Estimates, from a fitted model

Columns: ML-estimated fundamental band gap [eV]; ML-estimated θ_D [K]; ML-estimated thermal conductivity [W/mK]
Cd0.3Ga0.7P0.7S0.3: 2.28 340 7.1
Ga4(As2I)3: 1.59 210 1.88
CuI2: 1.48 130 1.48
CdSe0.19Te0.81: 1.41 160 2.28
C0.95O0.05 (Fd-3m, cubic): 2.55 1100 175
Cs3.95Tl0.05SnBr6: 3.49 110 0.287
Nd0.54Tb0.46VO4: 3.47 400 5.9
Mn2Sb2Te4Se: 0.49 160 0.85
Mn0.95Ni0.05I2: 3.83 140 1.45
ZnC0.8Si0.2O3: 5.55 520 2.22
SmSn0.3Br2.7: 3.10 150 0.484
BaYSi4N6.65C0.35 (P63mc): 4.80 680 5.4
Co2ZnV2H2O9: 2.11 460 2.08
SrCu2Se2: 2.00 230 1.29
K2LiSbCl6: 3.36 190 0.52
Bi2Ag2SiS6: 1.46 200 0.386